# A fitted model's guesses for materials that may not exist (not first-principles results)

With ML-r²SCAN, we obtain for a-Al–Zr–Li–O (22.8 at.% Al, 11.6 at.% Zr, 5.6 at.% Li and 60.1 at.% O) (remark: a learned potential made the glass) a static dielectric constant of 12.7. With ML-r²SCAN, we obtain for the (11-20) surface plane of La3CuO5 (space group #160) a surface formation energy of 0.89 J m-2. With ML-HSE06, we obtain for hydrogen at an interstitial site (H_i) in InNbO4 (space group #13) (remark: further charges may be stable) an ε(1+/0) − Ev of 4.21 eV. With ML-r²SCAN, we obtain for the hafnium oxide/Be3Ru interface (remark: a learned potential made the glass) an unrelaxed work of separation of 3.53 J m-2. Calculations on Ge migration by the vacancy mechanism in MgFeGe4 (space group I4/mcm) (path: the easiest) with ML-r²SCAN on a learned potential's paths yield a migration energy barrier of 0.43 eV. With ML-HSE06 + SOC, we obtain for In0.8125Ga0.1875As0.8125Sb0.1875/In0.25Al0.75As0.375Sb0.625 on GaSb(001) (remark: this method failed a lab check) a conduction band offset ΔEc (positive if lower in In0.8125Ga0.1875As0.8125Sb0.1875) of 1.21 eV. With ML-r²SCAN, we obtain for an indium bismuthide contact to α-Ga2O3(0001) an energy per unit interface area of 0.99 J m-2. Calculations on the (20-1) surface plane of BaZn11Al (space group #12) with ML-r²SCAN yield a surface formation energy of 0.82 J m-2. With ML-HSE06, we obtain for C on As's site in B24SbAs23 (space group P31m) (remark: further charges may be stable) an ε(1+/0) − Ev of 0.01 eV. Calculations on LaScGeO5 (space group C2/c) with ML-r²SCAN yield a CBM effective mass of 0.57 m₀. Calculations on BaSr2RaSnSeS4 (space group #36) with ML-r²SCAN+rVV10 yield an estimated electronic band gap of 1.37 eV. Calculations on a-Zn–In–W–Sn–O (11.8 at.% Zn, 8.6 at.% In, 8.9 at.% W, 6.4 at.% Sn and 64.3 at.% O) with ML-r²SCAN with HSE06's shift (remark: a learned potential made the glass; this method failed a lab check) yield an estimated E_Tauc of 3.54 eV. Calculations on Li on Zn's site in MgZnO2 (space group Pmc21) (in the growth that favours it most) with ML-r²SCAN with HSE06 band edges (remark: further charges may be stable) yield a defect formation enthalpy with the Fermi energy at midgap of 0.86 eV. Calculations on Fm-3m Au(100) on Fd-3m Gd2Sn2O7(110) with ML-r²SCAN+rVV10 with HSE06 band edges (remark: this method failed a lab check; 4f levels left out) yield a φBn of 1.99 eV. With ML-r²SCAN, we obtain for an erbium bismuthide contact to c-BN(110) an energy per unit interface area of 2.72 J m-2. Calculations on Sr3Cu2F12 (space group Ia-3d) with ML-r²SCAN yield a high-frequency dielectric constant ε∞ (r2SCAN) of 2.64.